compound & symmetry & functional & remark & result \\
\hline
Sc4SnSbN2 & P-6m2 & ML-r²SCAN & - & ρ(300 K) 22.7 uOhm cm \\
amorphous Nb47Si30Al23 oxide & - & ML-r²SCAN & a learned potential made the glass & dielectric constant κ (static) 10.2 \\
melt-quenched amorphous (TeO2)0.757(Nb2O5)0.16(GeO2)0.059(Al2O3)0.024 & - & ML-r2SCAN+rVV10 & a learned potential made the glass & Young's modulus of elasticity 54 GPa \\
a-Fe43Zr17Mo7B33 & - & ML-r²SCAN & a learned potential made the glass & mass per unit volume 7.03 g/cc \\